Estimates, from a fitted model

# ML-estimated energy gap [electron volts]; ML-estimated compression modulus [GPa]
AgIn0.98Cr0.02Te2 | 0.98, 35.1
Mn0.2Co2.8TeO6 | 2.13, 167
CsY0.06Nd0.94Se2 | 2.89, 36.5
Ta2PbS5.6Se0.4 | 1.03, 48.4
KTe2 | 0.95, 15.4
Al0.4Sc1.6Ge2O7 | 5.61, 162
Br0.01I0.99 (Cmce) | 1.23, 7.9
BaSe0.6S0.4 | 3.43, 43.3